Surrogate-model predictions

When K3OI(100) with a BaHI(001) overlayer is calculated with ML-estimated r²SCAN+rVV10, the work of separation is 0.23 J m-2.